Machine-learning estimates for known or invented materials (not first-principles results).

* film of fcc platinum(110) on rhombohedral calcium cyanamide (01-12): ML-r²SCAN+rVV10 with HSE06 band edges (remark: this method failed a lab check) electron barrier height 3.0 eV
* film of cubic V3Sn(110) on zinc-blende zinc telluride (110), fit 2: ML-r²SCAN+rVV10 with HSE06 band edges (remark: this method failed a lab check) electron barrier height 0.8 eV
* Pmmn CuTe(001) on Pnma CaZrO3(001): ML-r²SCAN+rVV10 with HSE06 band edges (remark: this method failed a lab check) electron barrier height 3.4 eV
* film of tetragonal CuAu(001) on tetragonal scandium vanadate (101): ML-r²SCAN+rVV10 with HSE06 band edges (remark: this method failed a lab check) electron barrier height 0.3 eV
* film of monoclinic Nb2Se3(10-1) on cubic lanthanum oxide (110): ML-r²SCAN+rVV10 with HSE06 band edges (remark: this method failed a lab check) electron barrier height 2.6 eV
* film of cubic lanthanum hexaboride (111) on spinel magnesium indium sulfide (100): ML-r²SCAN+rVV10 with HSE06 band edges (remark: this method failed a lab check) electron barrier height 0.3 eV
* film of cubic yttrium monoselenide (100) on trigonal AgScSe2(10-10): ML-r²SCAN+rVV10 with HSE06 band edges (remark: this method failed a lab check) electron barrier height 0.3 eV
* film of fcc gold(100) on tetragonal RuIn3(101): ML-r²SCAN+rVV10 with HSE06 band edges (remark: this method failed a lab check) electron barrier height 0.3 eV
* film of tetragonal Ti5Te4(110) on ferroelectric orthorhombic hafnium oxide (100): ML-r²SCAN+rVV10 with HSE06 band edges (remark: this method failed a lab check) electron barrier height 1.3 eV
* film of cubic TmAu(110) on orthorhombic AlGaN2(100) [wurtzite (11-20)]: ML-r²SCAN+rVV10 with HSE06 band edges (remark: this method failed a lab check; 4f levels left out) electron barrier height 1.9 eV
* film of cubic ScPd3(100) on tetragonal NiSi3P4(100): ML-r²SCAN+rVV10 with HSE06 band edges (remark: this method failed a lab check) electron barrier height 0.6 eV
* film of hexagonal cobalt(0001) on rhombohedral RbSmO2(0001): ML-r²SCAN+rVV10 with HSE06 band edges (remark: this method failed a lab check; 4f levels left out) electron barrier height 4.2 eV
* film of fcc palladium(110) on rhombohedral NaRhO2(10-14), fit 3: ML-r²SCAN+rVV10 with HSE06 band edges (remark: this method failed a lab check) electron barrier height 2.0 eV
* film of monoclinic CuAl(001) on cubic rubidium auride oxide (100): ML-r²SCAN+rVV10 with HSE06 band edges (remark: this method failed a lab check) electron barrier height 0.0 eV
* film of cubic Sc3InN(110) on cubic magnesium aluminate (110): ML-r²SCAN+rVV10 with HSE06 band edges (remark: this method failed a lab check) electron barrier height 2.3 eV
* film of MAX-phase Zr2InN(0001) on cubic beryllium selenide (111)A, fit 3: ML-r²SCAN+rVV10 with HSE06 band edges (remark: this method failed a lab check) electron barrier height 0.9 eV
* film of hexagonal Ta2GaC(0001) on rhombohedral cesium germanium iodide (11-20): ML-r²SCAN+rVV10 with HSE06 band edges (remark: this method failed a lab check) electron barrier height 1.0 eV
* film of 1T'-MoTe2(001) on orthorhombic scandium(III) telluride (001): ML-r²SCAN+rVV10 with HSE06 band edges (remark: this method failed a lab check) electron barrier height 0.5 eV
* film of hexagonal dysprosium(10-11) on orthorhombic Y3GaO6(110): ML-r²SCAN+rVV10 with HSE06 band edges (remark: this method failed a lab check; 4f levels left out) electron barrier height 1.0 eV
* film of orthorhombic Ti6Ge5(110) on monoclinic strontium germanate (11-1), fit 2: ML-r²SCAN+rVV10 with HSE06 band edges (remark: this method failed a lab check) electron barrier height 0.6 eV
* Fm-3m Pt(100) on Fm-3m Li2O(111): ML-r²SCAN+rVV10 with HSE06 band edges (remark: this method failed a lab check) electron barrier height 4.4 eV
* film of rock-salt thorium monophosphide (100) on orthorhombic Sr3GeO(100): ML-r²SCAN+rVV10 with HSE06 band edges (remark: this method failed a lab check) electron barrier height 0.7 eV
* film of cubic TiRu(110) on cubic germanium telluride (110): ML-r²SCAN+rVV10 with HSE06 band edges (remark: this method failed a lab check) electron barrier height 0.3 eV
* film of bcc sodium(100) on monoclinic zirconia(11-1): ML-r²SCAN+rVV10 with HSE06 band edges (remark: this method failed a lab check) electron barrier height 0.4 eV